Rough figures, taken from calculations and perturbed at random.

Property: n-type SBH; system: I-4 Zr3Te(110) on I4/mmm Ba4Sb2O(001) (remark: this method failed a lab check: a barrier's change between two metals on one substrate); approximate r²SCAN+rVV10 with HSE06 band edges value: 0.19 eV.
According to approximate r²SCAN+rVV10 with HSE06 band edges, the n-type SBH for a film of Pt (111) on α-cristobalite-structured SiO₂ (101) equals 4.9 eV.
The approximate r²SCAN+rVV10 with HSE06 band edges prediction for the n-type SBH of AgGaS₂ (101) [I4̄2d] contacted by Co₂AlSi₂ (0001) [P3̄m1] (remark: this method failed a lab check: a barrier's change between two metals on one substrate) is 0.6 eV.
The approximate r²SCAN+rVV10 with HSE06 band edges n-type SBH for ScCl₃ (0001) [R3̄] contacted by TaTe₂ (201̄) [C2/m] (remark: this method failed a lab check: a barrier's change between two metals on one substrate) is about 1.38 eV.
[approximate r²SCAN with HSE06 band edges] The n-type SBH for NbB on InAlAs2(001) (remark: this method failed its lab check) is 0.67 eV.
